Every entry in this file is a machine-learned estimate of what the listed functional would return, not a calculated or measured result. Some random noise has been added.

The sequential binding energy (energy with which the preformed neutral cluster holds one further neutral interstitial) for one Pt atom in an interstitial position bound to a vacancy whose nearest neighbours include two S in Si (Fd-3m), according to estimated HSE06, is 2.93 eV.
What does estimated HSE06 give for the pairing energy (isolated neutral defects minus neutral pair, positive if bound) of SiGe, ordered as zinc blende (the real alloy is random) with substitutional Ni on the Ge site sitting right next to one vanadium atom in place of a host Ge atom? 1.2 eV.
For the binding energy (separated minus paired, all defects neutral) for a complex of the S_i defect and a single Li interstitial at nearest-neighbour separation in germanium, the estimated HSE06 value is 0.46 eV.
As for a vacancy with two Al and one Ga on neighbouring lattice sites in silicon (remark: all defects neutral), the total binding energy with estimated HSE06 comes out at about 3.9 eV.
